Predictions of a model fitted to DFT for materials that may not exist.

Task: estimate the ML-r2SCAN with HSE06 band edges result for the V3Rh/InAlAs2 (001) interface (remark: this method failed a lab check).
Answer: Φ_Bn 0.64 eV

Task: estimate the ML-r2SCAN+rVV10 result for Na2Ca2Th3N6 (space group R-3m).
Answer: m_h 1.78 m_0

Q: What does ML-r2SCAN+rVV10 with HSE06 band edges give for single-layer HfSe2/Cr (100) (remark: this method failed a lab check)?
A: The Φ_Bn is 0.33 eV.

Task: estimate the ML-DFT (r2SCAN) result for a (103)-oriented surface of Rb2Ba2Sn2SF8 (space group I4/mmm).
Answer: ionization potential (IP) 3.66 eV

Q: What does ML-DFT (r2SCAN) give for BeAlSiO3N (space group Pmma)?
A: The clamped-ion dielectric permittivity ε(∞) is 3.23.

Q: What does ML-r2SCAN+U give for Y7O4(PO4)4 (space group P-1)?
A: The m_h is 14.4 m_0.

Task: estimate the ML-r2SCAN+rVV10 result for K5FCl4 (space group C2/m).
Answer: m_h 5.4 m_0

Task: estimate the ML-DFT (r2SCAN) result for the PdGa/GaN (0001) interface.
Answer: energy per unit interface area 1.61 J/m²

Q: What does ML-DFT (r2SCAN) give for BaSrPdO3 (space group C2/m)?
A: The m_h is 2.19 m_0.

Task: estimate the ML-r2SCAN with HSE06's shift result for a-AlBSiON (20.2 at.% Al, 14.7 at.% B, 4.8 at.% Si, 57.3 at.% O and 3 at.% N) (remark: a learned potential made the glass; this method failed a lab check).
Answer: predicted optical band gap E_g from the Tauc plot 6.28 eV

Q: What does ML-DFT (r2SCAN) give for Ra4SrF10 (space group I4/m)?
A: The m_h is 7.1 m_0.

Q: What does ML-r2SCAN+rVV10 give for Fe2NiAgTe6 (space group P1)?
A: The predicted bandgap is 0.00 eV.